Task: estimate the ML-r²SCAN with HSE06's shift result for Si24.7Ca18.6O34N22.7 glass (remark: a learned potential made the glass; this method failed a lab check).
Answer: RI at 633 nm 1.812

Task: estimate the ML-r²SCAN with HSE06's shift result for amorphous Si53Zn39Zr8 oxynitride with 35% N (remark: a learned potential made the glass; this method failed a lab check).
Answer: RI at 633 nm 1.891

Q: What does ML-r²SCAN with HSE06's shift give for amorphous Si90Zr10 oxynitride with 17% N (remark: a learned potential made the glass; this method failed a lab check)?
A: The RI at 633 nm is 1.628.

Task: estimate the ML-r²SCAN with HSE06's shift result for amorphous Sn53Zr19Zn16W12 oxide (remark: a learned potential made the glass; this method failed a lab check).
Answer: RI at 633 nm 2.070

Q: What does ML-r²SCAN with HSE06's shift give for Zn-Si-Ge-O glass (cation ratio Zn:Si:Ge = 52:41:7) (remark: a learned potential made the glass; this method failed a lab check)?
A: The RI at 633 nm is 1.699.

Task: estimate the ML-r²SCAN with HSE06's shift result for amorphous Al70Si16Ca14 oxynitride with 17% N (remark: a learned potential made the glass; this method failed a lab check).
Answer: RI at 633 nm 1.728

Task: estimate the ML-r²SCAN with HSE06's shift result for Si-Zn-Ga-O glass (cation ratio Si:Zn:Ga = 42:38:20) (remark: a learned potential made the glass; this method failed a lab check).
Answer: RI at 633 nm 1.691

Task: estimate the ML-r²SCAN with HSE06's shift result for amorphous Pd69Ge16Si9Zn6 oxide (remark: a learned potential made the glass; this method failed a lab check).
Answer: RI at 633 nm 2.113

Task: estimate the ML-r²SCAN with HSE06's shift result for Si24.9Ta11.7O32.4N31.1 glass (remark: a learned potential made the glass; this method failed a lab check).
Answer: RI at 633 nm 2.036

Task: estimate the ML-r²SCAN with HSE06's shift result for Al-Si-O glass (cation ratio Al:Si = 59:41) (remark: a learned potential made the glass; this method failed a lab check).
Answer: RI at 633 nm 1.584

Q: What does ML-r²SCAN with HSE06's shift give for Hf-Y-Al-O glass (cation ratio Hf:Y:Al = 41:32:27) (remark: a learned potential made the glass; this method failed a lab check)?
A: The RI at 633 nm is 1.962.

Task: estimate the ML-r²SCAN with HSE06's shift result for amorphous Zn37Sb32Ga18Y13 oxide (remark: a learned potential made the glass; this method failed a lab check).
Answer: RI at 633 nm 2.002

Task: estimate the ML-r²SCAN with HSE06's shift result for amorphous P62Au23Zn15 oxide (remark: a learned potential made the glass; this method failed a lab check).
Answer: RI at 633 nm 1.726

Task: estimate the ML-r²SCAN with HSE06's shift result for Y30.1Si11.1O41.1N17.6 glass (remark: a learned potential made the glass; this method failed a lab check).
Answer: RI at 633 nm 2.059

Q: What does ML-r²SCAN with HSE06's shift give for amorphous S46Sn43In11 oxide (remark: a learned potential made the glass; this method failed a lab check)?
A: The RI at 633 nm is 1.788.

Task: estimate the ML-r²SCAN with HSE06's shift result for Zn22.8Si21O38.8N17.4 glass (remark: a learned potential made the glass; this method failed a lab check).
Answer: RI at 633 nm 1.860

Task: estimate the ML-r²SCAN with HSE06's shift result for Ba15.9Si14.2Y12.9O43.3N13.7 glass (remark: a learned potential made the glass; this method failed a lab check).
Answer: RI at 633 nm 1.928

Task: estimate the ML-r²SCAN with HSE06's shift result for IGZO glass (Zn:Ga:In = 56:29:15) (remark: a learned potential made the glass; this method failed a lab check).
Answer: RI at 633 nm 2.017

Task: estimate the ML-r²SCAN with HSE06's shift result for B-Si-Al-O glass (cation ratio B:Si:Al = 58:33:9) (remark: a learned potential made the glass; this method failed a lab check).
Answer: RI at 633 nm 1.465

Q: What does ML-r²SCAN with HSE06's shift give for Lu-doped SnO2 glass (22 cation % Lu) (remark: a learned potential made the glass; this method failed a lab check)?
A: The RI at 633 nm is 2.046.

Task: estimate the ML-r²SCAN with HSE06's shift result for amorphous Zr77Ga23 oxide (remark: a learned potential made the glass; this method failed a lab check).
Answer: RI at 633 nm 2.133

Task: estimate the ML-r²SCAN with HSE06's shift result for amorphous Nb66Ta34 oxide (remark: a learned potential made the glass; this method failed a lab check).
Answer: RI at 633 nm 2.123

Task: estimate the ML-r²SCAN with HSE06's shift result for amorphous Ta74Hf20Si6 oxide (remark: a learned potential made the glass; this method failed a lab check).
Answer: RI at 633 nm 2.056

Q: What does ML-r²SCAN with HSE06's shift give for Bi-P-Mg-O glass (cation ratio Bi:P:Mg = 65:26:9) (remark: a learned potential made the glass; this method failed a lab check)?
A: The RI at 633 nm is 2.133.